Output of a DFT surrogate for possibly hypothetical materials (not simulated directly).

We ran ML-r2SCAN+U on MgSrMn3O8 (R-3m) (remark: without LO-TO splitting) and found that its top zone-centre optical mode is 688 cm^-1.
We ran ML-r2SCAN meta-GGA on CoNiAs (F-43m, No. 216) (remark: without LO-TO splitting) and found that its top zone-centre optical mode is 261 cm^-1.
When LaIrO<sub>3</sub> (R3c, No. 161) is calculated with ML-r2SCAN+U (remark: without LO-TO splitting), the top zone-centre optical mode is 639 cm^-1.
We ran ML-r2SCAN meta-GGA on ScTl<sub>3</sub>S<sub>6</sub> (P2<sub>1</sub>/m, No. 11) (remark: without LO-TO splitting) and found that its top zone-centre optical mode is 364 cm^-1.
We ran ML-r2SCAN+rVV10 on Li<sub>3</sub>AlAs<sub>2</sub> (I-42d, No. 122) (remark: without LO-TO splitting) and found that its top zone-centre optical mode is 437 cm^-1.
When MnSi (P213) is calculated with ML-r2SCAN meta-GGA (remark: without LO-TO splitting), the top zone-centre optical mode is 447 cm^-1.
We ran ML-r2SCAN meta-GGA on Na<sub>4</sub>PbGe<sub>2</sub>Se<sub>6</sub> (C2, No. 5) (remark: without LO-TO splitting) and found that its top zone-centre optical mode is 292 cm^-1.
When Sr<sub>3</sub>Mg<sub>15</sub>Sn<sub>7</sub>Ir (P6<sub>3</sub>/mmc, No. 194) is calculated with ML-r2SCAN meta-GGA (remark: without LO-TO splitting), the top zone-centre optical mode is 303 cm^-1.
We ran ML-r2SCAN meta-GGA on Cr<sub>2</sub>Co<sub>25</sub> (P-4n2, No. 118) (remark: without LO-TO splitting) and found that its top zone-centre optical mode is 323 cm^-1.
We ran ML-r2SCAN meta-GGA on Pa<sub>2</sub>AlC (P6<sub>3</sub>/mmc, No. 194) (remark: without LO-TO splitting) and found that its top zone-centre optical mode is 486 cm^-1.
We ran ML-PBEsol+U on CaNb<sub>2</sub>O<sub>4</sub> (Fd-3m, No. 227) (remark: without LO-TO splitting) and found that its top zone-centre optical mode is 633 cm^-1.
When cadmium diarsenate (C2/m, No. 12) is calculated with ML-PBE0 (remark: without LO-TO splitting), the top zone-centre optical mode is 960 cm^-1.
When RbH3BrCl3 (R-3c) is calculated with ML-r2SCAN meta-GGA (remark: without LO-TO splitting), the top zone-centre optical mode is 1972 cm^-1.
We ran ML-r2SCAN meta-GGA on K<sub>2</sub>ZrTl<sub>2</sub>O<sub>4</sub> (Amm2, No. 38) (remark: without LO-TO splitting) and found that its top zone-centre optical mode is 677 cm^-1.
When TmRhAl (Immm, No. 71) is calculated with ML-r2SCAN meta-GGA (remark: without LO-TO splitting), the top zone-centre optical mode is 320 cm^-1.
When NaCuI<sub>3</sub> (P2<sub>1</sub>/c, No. 14) is calculated with ML-r2SCAN meta-GGA (remark: without LO-TO splitting), the top zone-centre optical mode is 202 cm^-1.